ML estimates for materials that may not exist (not calculations)

monolayer MoSSe (Se side down) on IrTe2 by ML-r2SCAN+rVV10 with HSE06 band edges (remark: this method failed a lab check) → n-type barrier height 1.2 eV
monolayer PtSe2 on Cu3Au(111) by ML-r2SCAN+rVV10 with HSE06 band edges (remark: this method failed a lab check) → n-type barrier height 0.9 eV
monolayer MoTe2 in contact with NiSi2(111) by ML-r2SCAN+rVV10 with HSE06 band edges (remark: this method failed a lab check) → n-type barrier height 0.6 eV
monolayer SnSe2 in contact with TiN(110) by ML-r2SCAN+rVV10 with HSE06 band edges (remark: this method failed a lab check) → n-type barrier height 0.1 eV
monolayer TiS3 in contact with Mo(110) by ML-r2SCAN+rVV10 with HSE06 band edges (remark: this method failed a lab check) → n-type barrier height -0.1 eV
monolayer phosphorene in contact with Cr(110) by ML-r2SCAN+rVV10 with HSE06 band edges (remark: this method failed a lab check) → n-type barrier height 0.6 eV
monolayer MoSi2N4 in contact with Pb(110) by ML-r2SCAN+rVV10 with HSE06 band edges (remark: this method failed a lab check) → n-type barrier height 0.1 eV
monolayer PtSe2 in contact with Pd(111) by ML-r2SCAN+rVV10 with HSE06 band edges (remark: this method failed a lab check) → n-type barrier height 1.2 eV
monolayer BiOCl in contact with Ru(0001) by ML-r2SCAN+rVV10 with HSE06 band edges (remark: this method failed a lab check) → n-type barrier height -0.3 eV
monolayer ZrS2 in contact with ZrSiTe by ML-r2SCAN+rVV10 with HSE06 band edges (remark: this method failed a lab check) → n-type barrier height 0.3 eV
monolayer BiOI in contact with WSi2(110) by ML-r2SCAN+rVV10 with HSE06 band edges (remark: this method failed a lab check) → n-type barrier height -0.6 eV
monolayer Sb2Te3 in contact with Os(0001) by ML-r2SCAN+rVV10 with HSE06 band edges (remark: this method failed a lab check) → n-type barrier height -0.2 eV
monolayer WS2 in contact with Ru(10-11) by ML-r2SCAN+rVV10 with HSE06 band edges (remark: this method failed a lab check) → n-type barrier height 0.9 eV
monolayer BiOCl in contact with Os(10-10) by ML-r2SCAN+rVV10 with HSE06 band edges (remark: this method failed a lab check) → n-type barrier height -0.2 eV
monolayer MoS2 in contact with RuO2(110) by ML-r2SCAN+rVV10 with HSE06 band edges (remark: this method failed a lab check) → n-type barrier height 1.2 eV
monolayer InSe in contact with PdTe2 by ML-r2SCAN+rVV10 with HSE06 band edges (remark: this method failed a lab check) → n-type barrier height 0.7 eV
monolayer BiOCl in contact with NiTe2 by ML-r2SCAN+rVV10 with HSE06 band edges (remark: this method failed a lab check) → n-type barrier height 0.0 eV
monolayer SnSe in contact with HfSiS by ML-r2SCAN+rVV10 with HSE06 band edges (remark: this method failed a lab check) → n-type barrier height 1.3 eV
monolayer MoTe2 in contact with Sn(100) by ML-r2SCAN+rVV10 with HSE06 band edges (remark: this method failed a lab check) → n-type barrier height 0.6 eV
monolayer antimonene in contact with W(111) by ML-r2SCAN+rVV10 with HSE06 band edges (remark: this method failed a lab check) → n-type barrier height 1.1 eV
monolayer SnS2 on Ni(111) by ML-r2SCAN+rVV10 with HSE06 band edges (remark: this method failed a lab check) → n-type barrier height 0.3 eV
monolayer ZrS2 in contact with NbC(100) by ML-r2SCAN+rVV10 with HSE06 band edges (remark: this method failed a lab check) → n-type barrier height 0.3 eV
monolayer antimonene on Au(110) by ML-r2SCAN+rVV10 with HSE06 band edges (remark: this method failed a lab check) → n-type barrier height 0.7 eV
monolayer phosphorene in contact with Mo(111) by ML-r2SCAN+rVV10 with HSE06 band edges (remark: this method failed a lab check) → n-type barrier height 0.8 eV
monolayer MoTe2 in contact with graphite by ML-r2SCAN+rVV10 with HSE06 band edges (remark: this method failed a lab check) → n-type barrier height 0.8 eV
monolayer WSSe (S side down) in contact with Nb2CS2 by ML-r2SCAN+rVV10 with HSE06 band edges (remark: this method failed a lab check) → n-type barrier height 1.5 eV
monolayer SnS on RuAl(110) by ML-r2SCAN+rVV10 with HSE06 band edges (remark: this method failed a lab check) → n-type barrier height 0.9 eV
monolayer MoS2 in contact with Re(0001) by ML-r2SCAN+rVV10 with HSE06 band edges (remark: this method failed a lab check) → n-type barrier height 0.6 eV
monolayer WSSe (S side down) in contact with Y(10-10) by ML-r2SCAN+rVV10 with HSE06 band edges (remark: this method failed a lab check) → n-type barrier height 0.8 eV
monolayer MoTe2 in contact with CoSi2(111) by ML-r2SCAN+rVV10 with HSE06 band edges (remark: this method failed a lab check) → n-type barrier height 1.1 eV
monolayer SnSe in contact with graphite by ML-r2SCAN+rVV10 with HSE06 band edges (remark: this method failed a lab check) → n-type barrier height 1.3 eV
monolayer MoSi2N4 in contact with Mo(100) by ML-r2SCAN+rVV10 with HSE06 band edges (remark: this method failed a lab check) → n-type barrier height -0.1 eV